Within ML-r2SCAN with HSE06 band edges, a P<sub>Si</sub> center in Gd<sub>2</sub>Si<sub>2</sub>O<sub>7</sub> (#14) (remark: further charges may be stable) is found to have a (+1/0) thermodynamic transition level above the valence band edge of 5.21 eV. Within ML-r2SCAN with HSE06 band edges, an O<sub>N</sub> center in ordered Ga<sub>0.5</sub>Al<sub>0.5</sub>N (#122) (remark: further charges may be stable) is found to have a (+1/0) thermodynamic transition level above the valence band edge of 4.15 eV. Pt on Cu's site in CuBe2GaTe4 (I-42m) was studied in ML-HSE06 (remark: further charges may be stable), where its (+1/0) thermodynamic transition level above the valence band edge equals 0.22 eV. Within ML-HSE06, a La<sub>Sr</sub> center in NbAlSr<sub>4</sub>O<sub>8</sub> (#14) (remark: further charges may be stable) is found to have a (+1/0) thermodynamic transition level above the valence band edge of 4.04 eV.